Learned estimates of DFT results for possibly hypothetical materials.

Within ML-r2SCAN+rVV10, Bi2Sb3S4O6 (space group P2_12_12_1, No. 19) (remark: without LO-TO splitting) is found to have a highest zone-center phonon frequency of 680 cm⁻¹. β-Ga2O3/β-AlGaO3 (substrate: β-Al1.5In0.5O3(−201)) was studied in an ML model of a dielectric-dependent hybrid with spin–orbit coupling (remark: this method failed a lab check), where its electron barrier from the first layer into the second equals 0.84 eV. cesium beryllium oxide (Cs2BeO2) (space group I4/mmm, No. 139) was studied in ML-HSE06 hybrid DFT, where its electronic permittivity equals 2.76. Within ML-r2SCAN with HSE06's shift, amorphous hafnium aluminum barium oxynitride (Al/(Hf+Al+Ba) = 0.08, Ba/(Hf+Al+Ba) = 0.03, N/(N+O) = 0.32) (remark: a learned potential made the glass; this method failed a lab check) is found to have an estimated Tauc gap of 3.64 eV. Within ML-r2SCAN meta-GGA, Ti6Mn3Al5CuMo12Rh3 (space group P4mm, No. 99) is found to have a bulk modulus of 189 GPa. cubic PtSn2 (111)/tetragonal CuMnAs (100) was studied in ML-r2SCAN+rVV10 (remark: this method failed a lab check), where its work of separation equals 1.43 J/m². Within an ML model of the study of adsorption in HSE06+D4 (starting from r2SCAN's structures), a (001) slab of neodymium tantalum nitride (Nd4TaN5) (space group C2/m, No. 12) is found to have an adsorption energy of H by HSE06+D4 of -1.02 eV. RhSb on AlN(0001) was studied in ML-r2SCAN with HSE06 band edges (remark: this method failed a lab check), where its electron barrier equals 2.20 eV. Within ML-r2SCAN meta-GGA, the La-Mg-Ag compound LaMgAg2 (space group P6_3/mmc, No. 194) is found to have a plasma frequency of 4.21 eV. Within ML-r2SCAN meta-GGA, the La-Ag-Zn-Mg compound La2AgZn3Mg4 (space group P-4m2, No. 115) is found to have a plasma frequency of 4.11 eV. Within ML-r2SCAN meta-GGA, the ZrZn4GeO8 (210) surface (space group Pnma, No. 62) is found to have an ionization potential of 6.45 eV. Within ML-r2SCAN meta-GGA, potassium lanthanum rhenium nitride (K2LaReN4) (space group Pmn2_1, No. 31) is found to have a mean electron effective mass of 1.87 electron masses.